Zr6Au16Ge7 (space group Fm-3m, #225); ML-r²SCAN; unscreened plasma energy of free electrons: 2.53 eV